ML-DFT (r2SCAN) gives amorphous B45H44O11 at 1.941 g/cm³ (remark: a learned potential made the glass) a total dielectric constant (electronic + ionic) of 6.3.